Properties predicted by machine learning for materials that may not exist:

We ran ML-r2SCAN+rVV10 on N2Ir [Fd-3m] and found that its heat of formation is 0.26 eV atom⁻¹.
When BiWMoO₆ [Pc, no. 7] is calculated with ML-r2SCAN+U (remark: without LO-TO splitting), the highest optical phonon frequency at Γ is 836 cm⁻¹.